Rough figures, taken from calculations and perturbed at random

Compound	Space group	Case	Method	Result
HfO2	Pca21	Sr on Hf's site next to a vacancy of O	approximate HSE	binding energy (positive if they attract) (Sr_Hf(-2) + v_O(+1) → Sr_Hf–v_O(-1)) 1.38 eV
c-silicon	-	substitutional gallium complexed with substitutional tin	approximate HSE	binding energy (positive if they attract) (Ga_Si(-1) + Sn_Si(0) → Ga_Si–Sn_Si(-1)) 0.69 eV
α-aluminum oxide	-	calcium-for-aluminum substitution complexed with a titanium-for-aluminum substitution	approximate HSE	binding energy (positive if they attract) (Ca_Al(0) + Ti_Al(+1) → Ca_Al–Ti_Al(+1)) 0.6 eV
hexagonal gallium(III) nitride	-	germanium-for-gallium substitution complexed with hydrogen at an interstitial site	approximate HSE	transition level above valence band (+2/0) 2.13 eV